Surrogate-model predictions

Q: What does ML-r2SCAN+rVV10 give for P4/mbm Hf3Ge2(100) on Cmcm BaPd(010)?
A: The interface separation energy is 1.67 J m-2.

Task: estimate the ML-r2SCAN+rVV10 result for P3112 V6C5(0001) on Pmc21 ScAlN2(100) [wurtzite (11-20)] (remark: this method failed a lab check: work of separation).
Answer: interface separation energy 2.9 J m-2

Q: What does ML-r2SCAN+rVV10 give for orthorhombic Y3Ge5(010) on top of cubic Li(110)?
A: The interface separation energy is 1.52 J m-2.

Task: estimate the ML-r2SCAN+rVV10 result for orthorhombic CrB(111) on top of cubic BaMoO3(100).
Answer: interface separation energy 2.49 J m-2

Task: estimate the ML-r2SCAN+rVV10 result for a film of Y(0001) on V2C(111) (ζ-Fe2N structure) (remark: this method has passed no lab check, and failed one on pairs that react).
Answer: work of interfacial separation per unit area 3.32 J m-2

Q: What does ML-r2SCAN+rVV10 give for P4/mcc TaTe4(100) on P-3m1 PdTe2(0001)?
A: The interface separation energy is 0.37 J m-2.

Q: What does ML-r2SCAN+rVV10 give for Fm-3m Ir(100) on Pm-3m RbCaF3(100) (remark: this method failed a lab check: work of separation)?
A: The interface separation energy is 0.68 J m-2.

Q: What does ML-r2SCAN+rVV10 give for monoclinic Ta2Se3(10-1) on top of cubic Mo3Al2C(100)?
A: The interface separation energy is 1.55 J m-2.

Task: estimate the ML-r2SCAN+rVV10 result for Pm-3m TbHg(111) on Fm-3m CsH(100) (remark: this method failed a lab check: work of separation).
Answer: interface separation energy 0.84 J m-2

Task: estimate the ML-r2SCAN+rVV10 result for cubic ZrMo2(110) on top of rhombohedral Ti2O3(01-12).
Answer: interface separation energy 2.65 J m-2

Task: estimate the ML-r2SCAN+rVV10 result for monoclinic YNbO4(22-1) on top of cubic AlP(111)B.
Answer: interface separation energy 1.34 J m-2

Task: estimate the ML-r2SCAN+rVV10 result for rhombohedral LiRhO2(10-14) on top of tetragonal ScPO4(110).
Answer: interface separation energy 0.95 J m-2

Task: estimate the ML-r2SCAN+rVV10 result for rhombohedral Bi(01-15) on top of cubic TiTc(100).
Answer: interface separation energy 2.48 J m-2

Task: estimate the ML-r2SCAN+rVV10 result for a film of Ti(0001) on LaPO4(010) (monazite structure) (remark: this method failed a lab check: a work of adhesion's change between two substrates).
Answer: work of interfacial separation per unit area 1.23 J m-2

Q: What does ML-r2SCAN+rVV10 give for tetragonal In(110) on top of hexagonal Sc5Si3(0001)?
A: The interface separation energy is 2.16 J m-2.

Q: What does ML-r2SCAN+rVV10 give for Pm-3m LaPb3(100) on I4/mmm NbGa3(001)?
A: The interface separation energy is 1.84 J m-2.